| Formula | Symmetry | Case | Theory | Remark | Result |
|---|---|---|---|---|---|
| Ge2TeS | P21/m | - | ML-r²SCAN and r²SCAN+rVV10 | - | electronic part of the relative permittivity (ε_el) 21.7 |
| RhPd3Sn4 | Pm | - | ML-r2SCAN | - | bare plasma frequency ω_pl 4.68 eV |
| ZnScPO | P21 | - | ML-r²SCAN+rVV10 | - | predicted VBM–CBM gap 1.20 eV |
| Ca2Si2S7 | P-1 | calcium vacancy diffusion, ion charge: 2, path: the easiest | ML-r²SCAN on a learned potential's paths | - | migration energy 0.98 eV |
| gallium arsenide | F-43m | tellurium replacing arsenic | ML-r²SCAN with HSE06 band edges | further charges may be stable | (+1/0) thermodynamic transition level above the valence band edge 1.39 eV |
| Sc3Pd4Al | Immm | - | ML-r2SCAN | - | electrical resistivity at 300 K 25.3 μΩ-cm |
| amorphous Ga16S12Ge7Se65 | - | - | ML-r²SCAN+rVV10 | a learned potential made the glass | energy of formation from the elements -0.25 eV atom⁻¹ |
| AuOs gate electrode on amorphous Al2O3, with 2 O/nm² at the interface | - | - | ML-r2SCAN | a learned potential made the glass; this method failed a lab check | metal gate effective work function 5.27 eV |
| amorphous SiO2/HfO2 gate stack with 75% Ba–25% Sm oxide dipole layer | - | - | ML-r2SCAN | a learned potential made the glass; this method failed a lab check; the HfO2 is largely crystalline | threshold voltage shift ΔV_th -1.187 V |
| PuNp3S8N8O40 | P3121 | - | ML-r2SCAN | - | valence-band hole effective mass 48 m₀ |
| Ca23MgHf4O32 | Cmmm | magnesium antisite on the hafnium site | ML-r²SCAN with HSE06 band edges | further charges may be stable | (0/-1) thermodynamic transition level above the valence band edge 1.26 eV |
| In2AsP(001)–TiC interface | - | - | ML-r2SCAN | - | interfacial energy per unit area (γ_int) 0.73 J m-2 |